Estimated by a model fitted to DFT

TiAl(101) on Al2SiO5(001) (andalusite structure) by ML-r2SCAN+rVV10 (remark: this method failed a lab check: a work of adhesion's change between two substrates) -> work of separation W_sep 1.26 J/m²
ScGe(001)/Mo3Ge(100) interface by ML-r2SCAN+rVV10 -> work of separation W_sep 3.55 J/m²
Pnnm PtGe2(110) on R-3m PtCoO2(0001) by ML-r2SCAN+rVV10 -> work of separation W_sep 4.25 J/m²
PdCoO2(01-12)/Cu3Al(100) interface by ML-r2SCAN+rVV10 -> work of separation W_sep 2.32 J/m²
Imm2 Cu2SnTe3(010) on Pm-3n Mo3Ga(110) by ML-r2SCAN+rVV10 -> work of separation W_sep 3.08 J/m²
Pt6Si5(001)/4H SiC(0001)B interface by ML-r2SCAN+rVV10 (remark: this method failed a lab check: work of separation) -> work of separation W_sep 3.31 J/m²
RhSi(100)/PrN(100) interface by ML-r2SCAN+rVV10 (remark: this method failed a lab check: work of separation) -> work of separation W_sep 1.74 J/m²
α-W(110)/Ba2NF(10-14) interface by ML-r2SCAN+rVV10 (remark: this method failed a lab check: work of separation) -> work of separation W_sep 1.91 J/m²
Pd(100)/VNi3(001) interface by ML-r2SCAN+rVV10 -> work of separation W_sep 5.18 J/m²
Hf(10-11)/NbPd3(001) interface by ML-r2SCAN+rVV10 -> work of separation W_sep 4.8 J/m²
film of In(101) on Ni2B(112) by ML-r2SCAN+rVV10 (remark: this method has passed no lab check, and failed one on pairs that react) -> work of separation W_sep 2.63 J/m²
P42/mnm MgH2(110) on Fm-3m K2O(111) by ML-r2SCAN+rVV10 -> work of separation W_sep 0.31 J/m²
MgH2(100)/monoclinic Ga2O3(100) interface by ML-r2SCAN+rVV10 -> work of separation W_sep 1.08 J/m²
I41/amd YPO4(110) on I41/amd HfSiO4(110) by ML-r2SCAN+rVV10 -> work of separation W_sep 1.28 J/m²
LaPd3(100)/hexagonal BN(0001) interface by ML-r2SCAN+rVV10 (remark: this method failed a lab check: work of separation) -> work of separation W_sep 0.58 J/m²
CuTe(001)/LaSe(100) interface by ML-r2SCAN+rVV10 -> work of separation W_sep 1.17 J/m²
Ge2As2Te5(0001)/ZnSe(111)B interface by ML-r2SCAN+rVV10 -> work of separation W_sep 0.4 J/m²
Al(100)/In(101) interface by ML-r2SCAN+rVV10 -> work of separation W_sep 1.3 J/m²
MoO3(100)/KTbS2(10-14) interface by ML-r2SCAN+rVV10 -> work of separation W_sep 0.44 J/m²
HfB2(10-11)/HfW2(110) interface by ML-r2SCAN+rVV10 -> work of separation W_sep 4.96 J/m²
α-W(110)/GeF2(011) interface by ML-r2SCAN+rVV10 (remark: this method failed a lab check: work of separation) -> work of separation W_sep 1.23 J/m²
α-W(110)/La2O2S(0001) interface by ML-r2SCAN+rVV10 (remark: this method failed a lab check: work of separation) -> work of separation W_sep 1.5 J/m²
Pd4Se(110)/CoPt(001) interface by ML-r2SCAN+rVV10 -> work of separation W_sep 3.38 J/m²
Na2O(110)/NdSF(001) interface by ML-r2SCAN+rVV10 -> work of separation W_sep 0.81 J/m²
TiW(110) [bcc (110)]/La2BiO2(103) interface by ML-r2SCAN+rVV10 -> work of separation W_sep 2.13 J/m²
P63/mmc Hf(0001) on Fd-3m YNi2(110) by ML-r2SCAN+rVV10 -> work of separation W_sep 4.03 J/m²
film of AgMg(110) on HfSi2(111) by ML-r2SCAN+rVV10 (remark: this method has passed no lab check, and failed one on pairs that react) -> work of separation W_sep 1.99 J/m²
TaN(10-10) [P-6m2]/Co2B(110) interface by ML-r2SCAN+rVV10 -> work of separation W_sep 3.27 J/m²
PrHg(100)/BaB2Se6(001) interface by ML-r2SCAN+rVV10 (remark: this method failed a lab check: work of separation) -> work of separation W_sep 2.71 J/m²
YbSi2(11-21)/Ru(10-11) interface by ML-r2SCAN+rVV10 -> work of separation W_sep 4.54 J/m²
I4/mmm WSi2(101) on P6/mmm VB2(10-11) by ML-r2SCAN+rVV10 -> work of separation W_sep 2.82 J/m²
CoPt(001)/Co2FeAl(100) interface by ML-r2SCAN+rVV10 -> work of separation W_sep 4.3 J/m²